# Learned estimates of DFT results for materials that may not exist (not calculations)

At the ML-r2SCAN with HSE06 band edges level, Cu vacancy in Cu2MgSiS4 (Pmn21) (in the growth that favours it most) (remark: further charges may be stable) shows a defect formation energy E^f for a mid-gap Fermi level of -0.23 eV.
At the ML model of the study of a defect (r2SCAN, against HSE06's band edges, with one trapped carrier's self-interaction removed) level, a P interstitial defect in orthorhombic silver indium disulfide (remark: further charges may be stable) shows a defect formation enthalpy at mid-gap E_F under the growth conditions most favourable to the defect of 2.09 eV.
At the ML model of the study of a defect (r2SCAN, against HSE06's band edges) level, a La substitutional on Sr in Nb2SrO4 (Pbcm) (remark: further charges may be stable) shows a defect formation enthalpy at mid-gap E_F under the growth conditions most favourable to the defect of 0.74 eV.
At the ML-r2SCAN+rVV10 with HSE06 band edges level, Cl on S's site in SrPb6Cu2Se2S6 (P1) (in the growth that favours it most) (remark: further charges may be stable) shows a defect formation energy E^f for a mid-gap Fermi level of 0.40 eV.
According to ML-r2SCAN with HSE06 band edges, a Cr vacancy in sodium thiochromite (NaCrS2) (C2/c) (in the growth that favours it most) (remark: further charges may be stable) has a defect formation energy E^f for a mid-gap Fermi level of 2.17 eV.
According to an ML model of the study of a defect (r2SCAN, against HSE06's band edges), a Li substitutional on Cd in CdCu2GeSe2S2 (C2) (remark: further charges may be stable) has a defect formation enthalpy at mid-gap E_F under the growth conditions most favourable to the defect of 0.17 eV.
According to ML-r2SCAN with HSE06 band edges, an O vacancy in AlO4N (P61) (in the growth that favours it most) (remark: further charges may be stable) has a defect formation energy E^f for a mid-gap Fermi level of 1.74 eV.
According to ML-r2SCAN with HSE06 band edges, an Al substitutional on Zn in Zn3CdTe4 (P-43m) (in the growth that favours it most) (remark: further charges may be stable) has a defect formation energy E^f for a mid-gap Fermi level of 0.14 eV.
According to ML-r2SCAN with HSE06 band edges, a Nb substitutional on Ta in Ta2Ca4O9 (P21/c) (in the growth that favours it most) (remark: further charges may be stable) has a defect formation energy E^f for a mid-gap Fermi level of 0.40 eV.
At the ML-r2SCAN with HSE06 band edges level, interstitial O in TiCsBO4 (F-43m) (in the growth that favours it most) (remark: further charges may be stable) shows a defect formation energy E^f for a mid-gap Fermi level of 2.02 eV.
According to ML-r2SCAN with HSE06 band edges, Ti vacancy in CdTiO3 (Pnma) (in the growth that favours it most) (remark: further charges may be stable) has a defect formation energy E^f for a mid-gap Fermi level of 3.12 eV.
According to ML-r2SCAN with HSE06 band edges, interstitial H in BeZnSi2P4 (I-4) (in the growth that favours it most) (remark: further charges may be stable) has a defect formation energy E^f for a mid-gap Fermi level of 1.74 eV.
According to ML-r2SCAN with HSE06 band edges, a Si-on-Mg antisite defect in MgSiBi2O6 (I4mm) (in the growth that favours it most) (remark: further charges may be stable) has a defect formation energy E^f for a mid-gap Fermi level of 0.69 eV.
At the ML model of the study of a defect (r2SCAN, against HSE06's band edges) level, a Cr substitutional on Sn in SnFe2ZnP4 (I-42m) (remark: further charges may be stable) shows a defect formation enthalpy at mid-gap E_F under the growth conditions most favourable to the defect of 1.37 eV.
At the ML-r2SCAN with HSE06 band edges level, a Se-on-Mn antisite defect in Mn4Se3S (P-43m) (in the growth that favours it most) (remark: further charges may be stable) shows a defect formation energy E^f for a mid-gap Fermi level of 1.89 eV.
At the ML model of the study of a defect (r2SCAN, against HSE06's band edges) level, a N substitutional on O in PaLaO4 (I41/amd) (remark: further charges may be stable) shows a defect formation enthalpy at mid-gap E_F under the growth conditions most favourable to the defect of 1.42 eV.
According to an ML model of the study of a defect (r2SCAN, against HSE06's band edges), interstitial O in AgCu2AsS4 (I-42m) (remark: further charges may be stable) has a defect formation enthalpy at mid-gap E_F under the growth conditions most favourable to the defect of 1.72 eV.
According to ML-r2SCAN+rVV10 with HSE06 band edges, a Sb vacancy in Al4SbP3 (P-43m) (in the growth that favours it most) (remark: further charges may be stable) has a defect formation energy E^f for a mid-gap Fermi level of 2.50 eV.
According to ML-r2SCAN+rVV10 with HSE06 band edges, Nb on Ag's site in Ag3NbS4 (P-43m) (in the growth that favours it most) (remark: further charges may be stable) has a defect formation energy E^f for a mid-gap Fermi level of 3.00 eV.
At the ML-r2SCAN with HSE06 band edges level, a La substitutional on Ca in γ-dicalcium germanate (in the growth that favours it most) (remark: further charges may be stable) shows a defect formation energy E^f for a mid-gap Fermi level of -0.46 eV.
At the ML model of the study of a defect (r2SCAN+rVV10, against HSE06's band edges) level, a F substitutional on Se in Ga2InNa3Se6 (I-4) (remark: further charges may be stable) shows a defect formation enthalpy at mid-gap E_F under the growth conditions most favourable to the defect of 1.28 eV.
According to an ML model of the study of a defect (r2SCAN, against HSE06's band edges), a H interstitial defect in ZnBePo2 (I-42d) (remark: further charges may be stable) has a defect formation enthalpy at mid-gap E_F under the growth conditions most favourable to the defect of 1.47 eV.
According to ML-r2SCAN with HSE06 band edges, a Br substitutional on O in MgH2Sb2O7 (C2/c) (in the growth that favours it most) (remark: further charges may be stable) has a defect formation energy E^f for a mid-gap Fermi level of 1.57 eV.
At the ML-r2SCAN with HSE06 band edges level, a Cd-on-Ge antisite defect in ZnCdGe2S4 (I-42m) (in the growth that favours it most) (remark: further charges may be stable) shows a defect formation energy E^f for a mid-gap Fermi level of 0.12 eV.